Values estimated by a neural network for possibly hypothetical materials

According to ML-r2SCAN on a learned potential's paths, migration of the Sr interstitial in Sr₂Mn₂BeO₅ (space group R3m) (ion charge: 2, path: the easiest) has a migration energy of 0.78 eV.
According to ML-DFT (r2SCAN), ordered Zr₀.₈Ti₀.₂Ru (space group P4/mmm) has an elastic shear modulus of 92 GPa.
According to ML-DFT (r2SCAN), LiZrPdAl (space group F4̄3m) has a m_h* of 0.84 m_e.
At the ML-r2SCAN+rVV10 level, single-layer GaSe supported on Rh (100) shows an unrelaxed work of separation W_sep of 1.29 J m-2.
According to ML-DFT (r2SCAN), C₁₆H₁₂N₂O₈Zn (space group Fdd2) has an electron band mass of 9.6 m_e.
According to ML-DFT (r2SCAN), a crystalline MoTaN₂ electrode on a-SiO₂ (remark: a learned potential made the glass) has an unrelaxed work of separation of 0.70 J m-2.
At the ML-r2SCAN+U level, Co₃CrO₆ (space group P2₁/m) shows an elastic shear modulus of 97 GPa.
At the ML-DFT-PBEsol level, CaNi2Si2 (space group I4/mmm) shows a bulk resistivity at room temperature of 13.6 uOhm cm.
At the ML-r2SCAN+rVV10 level, Cs3NaS2 (space group P21/m) shows an electron band mass of 0.36 m_e.
At the ML-DFT (r2SCAN) level, the (001) facet of Y₂Ga₃Si (space group Pmm2) shows a work function of 3.41 eV.
At the ML-DFT (r2SCAN) level, Sc₂Zn₂InAgSe₇ (space group P6₃mc) shows a mean linear CTE at room temperature of 8.4 10⁻⁶/K.
At the ML-r2SCAN+rVV10 level, amorphous Y₀.₅₇Si₀.₄₃O₁.₁₆N₀.₃₇ (remark: a learned potential made the glass) shows a material density of 4.26 g/cm^3.
According to ML-DFT (r2SCAN), RbPt₂S₃ (space group R3̄m) (remark: without LO-TO splitting) has a maximum zone-center phonon frequency (no LO-TO splitting) of 359 cm-1.
At the ML-HSE06 on a learned potential's paths level, migration of the Ag interstitial in SrAgScTe₃ (space group Cmcm) (ion charge: 2, path: the easiest) shows a migration energy of 0.55 eV.
At the ML-RPBE level, the (123) facet of TaIr₂Al₈ (space group Immm) shows a CH₃ adsorption energy (RPBE) of 0.42 eV.
At the ML-DFT (r2SCAN) level, an AlY electrode on a-HfSiO₄ (remark: a learned potential made the glass; this method failed a lab check) shows a Φ_m,eff of 3.70 eV.
At the ML-DFT-PBEsol level, the (101) facet of YTa₆P₄ (space group P4̄2m) shows a work function of 3.92 eV.
According to ML-r2SCAN+rVV10, the (011̄8) facet of CaLaPTe (space group R3m) has an ionization potential of 4.37 eV.
According to ML-DFT (r2SCAN), a dilute Se solute in Pd (space group Fm-3m) has an impurity solution energy relative to its pure element of -0.06 eV.
According to ML-DFT (r2SCAN), Si10Mo3Ir2 (space group Pnma) has a bulk resistivity at room temperature of 58 uOhm cm.
According to ML-DFT (r2SCAN), K₂CuPt₂O₆ (space group C2/m) has an electron band mass of 10.9 m_e.
At the ML-DFT (r2SCAN) level, Sn₂SiO₄ (space group P2) shows an isotope-pure κ_ph at room temperature, averaged over directions (BTE, r2SCAN) of 1.60 W/m-K.
At the ML-r2SCAN with HSE06 band edges level, the RhSn₂–Ge (100) interface (remark: this method failed a lab check) shows a barrier height Φ_Bn of 0.66 eV.
According to ML-DFT (r2SCAN), P in Cu at 750 K has a ΔG_seg (bulk → GB) of -0.84 eV.
According to ML-r2SCAN+rVV10, CuAu(101) on BN(0001) (layered boron nitride structure) (remark: this method failed a lab check) has a work of interfacial separation per unit area of 0.45 J m-2.
According to ML-r2SCAN+rVV10 with HSE06 band edges, a film of GaSb (110) [F4̄3m] on SnO₂ (100) [P4₂/mnm] has a VBM of GaSb relative to SnO₂ of 3.38 eV.
At the ML-hybrid DFT (HSE06) level, a Sᵢ center in TlPrP₂S₇ (space group P2₁/c) (remark: further charges may be stable; 4f levels left out) shows a charge-state transition level (+/0) referenced to the VBM of 0.65 eV.
At the ML-DFT (r2SCAN) level, amorphous TiO₂/P₂O₅-doped GeO₂ (11.4 mol% TiO₂ and 3.6 mol% P₂O₅) (remark: a learned potential made the glass) shows an ε_s of 6.16.
According to ML-DFT-PBEsol, NiO₂ (nickel dioxide) (space group Ia3̄d) (remark: without LO-TO splitting) has a maximum zone-center phonon frequency (no LO-TO splitting) of 672 cm-1.
According to ML-DFT (r2SCAN), amorphous Si49Zr28Co23 oxide (remark: a learned potential made the glass) has an ε_s of 8.9.
According to ML-r2SCAN+rVV10, Al₂TeS₂ (space group I4₁md) has an elastic shear modulus of 24.9 GPa.
According to ML-DFT (r2SCAN), an amorphous SiO₂/HfO₂ stack with an oxide layer whose cations are 50% cerium and 50% tellurium (remark: a learned potential made the glass; this method failed a lab check; the HfO2 is largely crystalline) has a threshold voltage shift ΔV_th of -0.630 V.